Estimated by a model fitted to DFT

compound & case & theory & complex binding energy, v_Hf(-2) + Cr_i(+3) → v_Hf–Cr_i(+1) [eV] \\
\hline
monoclinic HfO2 & empty Hf lattice site directly beside an interstitial Cr atom & surrogate HSE06 & 5.08 \\